Calculated results with some random noise added

Within approximate r2SCAN, interstitial germanium diffusion in SnO (P4/nmm) (tetragonal, charge 0) is found to have a hopping barrier for long-range diffusion (within the (0 0 1) plane) of 0.43 eV.
Ga_Sc bound to a nearest-neighbour Sc vacancy in the -3 charge state in Sc2O3 (Ia-3) (bixbyite) was studied in approximate r2SCAN, where its kinetic barrier to long-range diffusion (in all three dimensions) equals 2.66 eV.
Within approximate r2SCAN, Li substituting Mg and migrating via a Mg vacancy in charge state -3 in MgO (Fm-3m) (rock-salt) (remark: The guest and the vacancy have formal charges of one sign, so they may repel, and be kept together only by the definition) is found to have a migration barrier (in all three dimensions) of 0.97 eV.
Within approximate r2SCAN, Ta migration by the vacancy mechanism in TiN (Fm-3m) (rock-salt, on Ti's site, paired with a vacancy of Ti) is found to have a diffusion barrier (in all three dimensions) of 4.79 eV.